Task: estimate the ML model of a dielectric-dependent hybrid + spin-orbit coupling result for the interface of PbSn0.5Ti0.5O3 with Ba0.5Sr0.5GeO3, strained to KTaO3 (001) (remark: this method failed a lab check).
Answer: VBO (PbSn0.5Ti0.5O3 relative to Ba0.5Sr0.5GeO3) 0.59 eV

Task: estimate the ML-r2SCAN+rVV10 result for amorphous Zr88Lu12 oxynitride with 50% N (remark: a learned potential made the glass).
Answer: Young's modulus 146 GPa

Task: estimate the ML-r2SCAN+rVV10 with HSE06 band edges result for the Cu2ZnGeS4 (103)/ZnSe (110) heterojunction.
Answer: VBO (Cu2ZnGeS4 relative to ZnSe) 0.35 eV

Task: estimate the ML-r2SCAN with HSE06 band edges result for YSi on CdSe(0001) (remark: this method failed a lab check).
Answer: n-type Schottky barrier height -0.55 eV

Task: estimate the ML-r2SCAN+U result for PbCoF4 [#109].
Answer: bulk modulus 73 GPa

Task: estimate the ML-r2SCAN with HSE06 band edges result for a lithium interstitial in Si [#194] (in the growth that favours it most) (remark: further charges may be stable).
Answer: midgap formation energy 0.39 eV

Q: What does ML-DFT (r2SCAN) give for the (100) surface of K2NiSnO4 [I4/mcm]?
A: The VBM depth below vacuum is 3.80 eV.

Task: estimate the ML-DFT (r2SCAN) result for Co67Fe9Ta5P19 glass (remark: a learned potential made the glass; the modulus is about 15% above a fully relaxed glass's).
Answer: Young's modulus 168 GPa

Task: estimate the ML-r2SCAN+rVV10 with HSE06 band edges result for Cu (001)/HfGeO4 (001).
Answer: n-type Schottky barrier height 1.74 eV

Q: What does ML-r2SCAN+U give for Ba2Sr2Lu2Cu6O13 [Fmm2]?
A: The estimated electronic band gap is 0.89 eV.

Task: estimate the ML-hybrid DFT (HSE06) result for S2V2O7 [C2/m].
Answer: electronic part of the relative permittivity (ε_el) 3.44

Q: What does ML-r2SCAN+rVV10 with HSE06 band edges give for nickel on the mercury site in HgS [#154] (remark: further charges may be stable)?
A: The (+/0) donor level above the valence band is 0.35 eV.

Q: What does ML-r2SCAN+rVV10 give for amorphous Nb72K25Co3 oxide (remark: a learned potential made the glass)?
A: The Young's modulus is 48.7 GPa.

Task: estimate the ML-r2SCAN+rVV10 result for amorphous Ge24Hf9Se67 (remark: a learned potential made the glass).
Answer: Young's modulus 18.5 GPa

Task: estimate the ML-DFT (r2SCAN) result for RuMg in contact with a-Al2O3 (remark: a learned potential made the glass; this method failed a lab check).
Answer: effective work function (EWF) 3.37 eV

Q: What does ML-DFT (r2SCAN) give for Zr at infinite dilution in bcc Cr?
A: The solution enthalpy referenced to the pure solute element is 1.79 eV.

Task: estimate the ML-r2SCAN+rVV10 result for Y2Rh3Al [#166].
Answer: plasma energy 4.08 eV

Q: What does ML-DFT (r2SCAN) give for Cu2HgGeTe4 [#7] (temperature: 300)?
A: The isotopically pure average lattice thermal conductivity at 300 K (r2SCAN, BTE) is 1.83 W/m·K.

Q: What does ML-r2SCAN+rVV10 with HSE06 band edges give for Co (10-10)/single-layer BiOCl (remark: this method failed a lab check)?
A: The n-type Schottky barrier height is -0.36 eV.

Q: What does an ML model of a dielectric-dependent hybrid + spin-orbit coupling give for the interface of β-Al0.75In0.5Ga0.75O3 with β-Al0.25Ga1.75O3, strained to β-Al0.5Ga1.5O3 (010) (remark: this method failed a lab check)?
A: The VBO (β-Al0.75In0.5Ga0.75O3 relative to β-Al0.25Ga1.75O3) is 0.06 eV.

Q: What does ML-HSE06 + spin-orbit coupling give for the interface of Ge with In0.1875Ga0.8125As0.6875Sb0.3125, strained to GaAs (001) (remark: this method failed a lab check)?
A: The VBO (Ge relative to In0.1875Ga0.8125As0.6875Sb0.3125) is 0.04 eV.

Task: estimate the ML-r2SCAN with HSE06 band edges result for nitrogen on the oxygen site in ordered Ga1.5Al0.5O3 [#2] (in the growth that favours it most) (remark: further charges may be stable).
Answer: midgap formation energy 2.48 eV

Task: estimate the ML-r2SCAN+rVV10 result for the TiO (20-1)/Cr (100) interface (remark: this method failed a lab check).
Answer: interface separation energy 3.26 J m⁻²

Task: estimate the ML model of the study of a defect (r2SCAN, against HSE06's band edges) result for a hydrogen interstitial in LiBC [#194] (remark: further charges may be stable).
Answer: defect formation energy E_f (E_F at midgap, most favorable chemical potentials) 2.03 eV